Estimates, from a fitted model

Columns: ML-estimated enthalpy of formation [eV/at.]; ML-estimated Debye temperature θ_D [kelvin]
Ta5.59Ti2.41O0.02: -0.03, 227
Cu8GeTe6: -0.14, 211
Ce3Ge3SO15: -2.59, 379
NiCSe: 0.17, 291
Sm4.07ReBi9.93O24.5: -2.00, 271
TlICl2: -0.68, 108
Be6V4Co6Sn3O28: -2.18, 521
Y4V2Ni2Pb4O21: -2.26, 373